Machine-learning estimates, not calculations

Crystal  Theory  Remark  Ideal work of separation [J/m^2]
CaIn<sub>2</sub>P<sub>2</sub>(0001)/RbDyO<sub>2</sub>(0001) stack  surrogate r²SCAN+rVV10  -  0.4
Pnma NiSi(111) on R-3m RbHoSe2(10-14)  surrogate r²SCAN+rVV10  this method failed a lab check: work of separation  1.07
PtCoO<sub>2</sub>(0001)/LaGa<sub>2</sub>(0001) stack  surrogate r²SCAN+rVV10  -  5.14
TiO<sub>2</sub>(101) (I4<sub>1</sub>/amd)/NaN<sub>3</sub>(01-12) stack  surrogate r²SCAN+rVV10  -  0.61
Nb(110)/MgGa<sub>2</sub>O<sub>4</sub>(001) interface  surrogate r²SCAN+rVV10  this method failed a lab check: a work of adhesion's change between two substrates  1.61
NiGe(101)/MgBr<sub>2</sub>(0001) stack  surrogate r²SCAN+rVV10  this method failed a lab check: work of separation  0.25
Ni<sub>3</sub>P(110)/PbSe(100) stack  surrogate r²SCAN+rVV10  this method failed a lab check: work of separation  1.23
ZrTe<sub>2</sub>(0001)/NdPdBi(100) stack  surrogate r²SCAN+rVV10  this method failed a lab check: work of separation  0.79
FePt(001)/LaCuO<sub>3</sub>(01-12) stack  surrogate r²SCAN+rVV10  -  5.17
Mo(110)/VSi<sub>2</sub>(11−21) interface  surrogate r²SCAN+rVV10  this method has passed no lab check, and failed one on pairs that react  4.41
InBO<sub>3</sub>(10-11)/CuBS<sub>2</sub>(101) stack  surrogate r²SCAN+rVV10  -  1.24
Ti<sub>2</sub>InN(0001)/Nb<sub>6</sub>C<sub>5</sub>(11-1) stack  surrogate r²SCAN+rVV10  -  4.17